ML WSe₂/Ru(10-10); ML-r²SCAN+rVV10; unrelaxed separation energy per unit area: 1.32 J m-2
monolayer BiOCl on IrO2(110); ML-r²SCAN+rVV10 with HSE06 band edges (remark: this method failed a lab check); Schottky barrier to the conduction band: 0.33 eV
MgCdSe₂ in R3m, Se_Cd center; ML-r²SCAN+rVV10 with HSE06 band edges (remark: further charges may be stable); charge-state transition level (0/+) referenced to the VBM: 0.69 eV
CoZn₁₃/AlN(0001) stack; ML-r²SCAN with HSE06 band edges (remark: this method failed a lab check); Schottky barrier to the conduction band: 2.39 eV